{"formula": "PdSb contact to N-terminated diamond (001)", "xc": "ML-r²SCAN with HSE06 band edges", "remark": "this method failed a lab check", "Schottky barrier to the conduction band [eV]": 3.25}
{"formula": "YPd3 contact to Si (111), with segregated Sc", "xc": "ML-r²SCAN with HSE06 band edges", "remark": "this method failed a lab check", "Schottky barrier to the conduction band [eV]": 0.51}